Machine-learning estimates, not calculations

3C-SiC, diffusion of the Sn_Si-Va_Si complex, -2 charge state
functional: ML-predicted r²SCAN
migration barrier: 3.7 eV

AlN, substitutional C impurity at the N site paired with an interstitial C atom
functional: surrogate HSE
remark: shallow levels aren't counted
acceptor level (0/-) above Ev: 3.39 eV

monoclinic HfO2 (P21/c), Fe on Hf's site next to La on Hf's site
functional: surrogate HSE
binding energy for Fe_Hf[+] + La_Hf[+] -> (Fe_Hf–La_Hf)[2+] (energy cost of separating the pair): 0.49 eV